Estimates, from a fitted model

Columns: ML-estimated band gap [eV]; ML-estimated Debye temperature θ_D [K]; ML-estimated compression modulus [GPa]
NaGaSe2 is 2.9, 207, 30.9
Cu2ZnSnS1.3Te2.7 is 0.9, 233, 57
Bi0.2Hg0.8CuSCl2 is 1.6, 168, 33.2
K2ZnH8S2O12 is 6.7, 340, 27.6
ZnCd3Se2Cl4 is 2.8, 183, 33.5
Ba2InAsSe5 is 2.0, 197, 39.7
Ga2Se0.45Te2.55 is 1.2, 201, 34.9
Rb3V3P2O14 is 2.3, 358, 43.4
Ga4SiC4 (No. 186) is 2.1, 587, 155
Ba0.94Sr0.06CoSO is 1.3, 280, 64
Co0.99Ca0.01TiO3 is 2.2, 567, 182
Tb1.92Ga0.08O2CN2 is 4.3, 328, 127
NaEuPdO3 is 1.7, 342, 103
In0.87Ga0.13As is 0.49, 250, 60
CoNi2Br2O2 (No. 139) is 2.7, 249, 44.5
Ho0.95Pr0.05PS4 is 3.0, 267, 44.4
Hg5Ga4Te4S7 is 1.8, 171, 38.9
InIO is 2.6, 177, 32.6
Cu0.88Ga0.815Sn0.034Ge0.136S2 is 2.1, 342, 81
CuAl0.6Ga0.4Te2 is 1.6, 229, 52
Cd3Te2WO10 is 3.8, 263, 61
Li1.8Na0.2SiO3 (No. 36) is 7.6, 681, 72
Ag0.7Ba6S16Sn6.3 is 1.7, 227, 39.2
V2RuO5 is 0.68, 468, 152